Estimates, from a fitted model

# ML-estimated Debye temperature [K]; ML-estimated heat of formation [eV/atom]; ML-estimated melting point [kelvins]
PrNbNO, 397, -2.2, 2152
Al(CoSn)6, 381, -0.17, 1286
MoH9Se4N3, 206, -0.26, 511
Ag2As, 202, 0.04, 945
DyZnGa, 333, -0.60, 1479
LuCr2Si2C, 476, -0.46, 1907
Hg3Si2Te6, 130, -0.16, 755
NaFeGe, 293, -0.14, 1073
Ni4Sb9.38Sn2.62, 238, -0.21, 937
Nb2CoC, 428, -0.40, 2019
Na0.6Fe0.2Co0.8O2, 406, -1.5, 1260
Nd4RuPb, 172, -0.46, 1199
MgNi3SbIrPt, 268, -0.32, 1370
La0.3Mo0.7, 229, 0.10, 1651
Sr2CuTe0.07W0.93O6, 362, -2.5, 1941
Li0.3NbTe1.8S0.2, 198, -0.72, 1395
CeCo6Pb6 (No. 71), 228, -0.02, 1153
BiMg2, 207, -0.27, 947
YbPCu4, 279, -0.47, 1339
Ti2.62Ni2Sn0.38, 380, -0.44, 1579
AlCu3, 334, -0.18, 1300
TlPb2, 94.0, -0.03, 542
LaRu4Sc12, 283, -0.39, 1365
Sm0.99Nd0.01, 166, -0.03, 1352
Ru1.19Fe0.81CrGa, 410, -0.20, 1613
Gd3RuC, 222, -0.42, 1476
Ca7Cd5Sb2As6, 263, -0.9, 1454
InHSe, 162, -0.23, 557
PtIn1.9Cr0.1, 218, -0.48, 1231
ZrMoSb, 348, -0.56, 2145
Sn0.95Si0.05, 203, -0.01, 504
NdTlTe2, 153, -1.2, 1428